Approximate values from a learned model for known or invented materials (not simulated directly):

interface between LaSn and a-ZrO2 | ML-r²SCAN (remark: a learned potential made the glass; this method failed a lab check) | effective work function (EWF) 3.57 eV
AgCdGaS3 (space group C222_1, No. 20), neutral Ag vacancy, Ag-rich growth conditions | ML-r²SCAN+rVV10 | formation enthalpy 1.15 eV
Ac3Nb2O10 (space group C2/m, No. 12) | ML-r²SCAN | estimated band gap 0.00 eV
interface between NbPtSi and 4H-SiC (0001) | ML-r²SCAN | specific interface energy γ_i 1.99 J/m²